formula, symmetry, functional, longitudinal speed of sound [km s⁻¹]
Zn7Rh, C2/m, ML-DFT-r2SCAN, 4.51
AgBiCd2S4, Cmmm, ML-DFT-r2SCAN, 4.11
La2GaAl3, P-6m2, ML-DFT-r2SCAN, 5.29
BaIr2SiAs, I4mm, ML-DFT-r2SCAN, 4.07